# Output of a DFT surrogate for possibly hypothetical materials

Crystal & Symmetry & Functional & Cohesive energy [eV/atom] \\
\hline
NaK2AlS3 & C2/m & ML-r²SCAN+rVV10 & 3.7 \\